The ML-estimated unit-cell parameter a of BaNiAs3 (barium nickel arsenide) (No. 221) is on the order of 6.127 Å.